Task: estimate the ML-r2SCANh result for BaSrZr2O6 in P63mc (remark: without LO-TO splitting).
Answer: highest optical phonon frequency at Γ 791 cm⁻¹

Task: estimate the ML-r2SCAN+rVV10 result for LiC3O3As3H3Cl in P-1 (remark: without LO-TO splitting).
Answer: highest optical phonon frequency at Γ 3160 cm⁻¹